Properties predicted by machine learning for real and hypothetical materials (not first-principles results).

Calculations on hexagonal Lu$_{3}$CuGeSe$_{7}$ (P6$_{3}$) with ML-r²SCAN+rVV10 yield an effective hole mass of 0.9 m0.
With ML-r²SCAN+rVV10, we obtain for GaNbSi22O48 (C2) an effective hole mass of 14 m0.